Estimates, from a fitted model

# ML-estimated atomic volume Ω [Å³]
Mg2Sc6Si2Ge3O21: 11.56
NaAs2H5CO6 (space group P21/c): 11.34
CsBaCO3F: 18.78
NiTe5C4F6: 21.4
Gd3Tl2Br3O15: 15.27
YAg3Sb2S8: 22.2
GdPLi5CO7: 10.55
Cd2TeO3F2: 14.43
Cs2Zn5Sb4: 28.6
CuC3N0.94Br0.06ClO3: 16.17
ZrCd6: 21.4
Ta2PO6: 12.56
intermetallic Au7K4Sn2: 27.2
CaCo6P4: 12.16
ErO6PW: 12.55
SrAs2O6: 12.37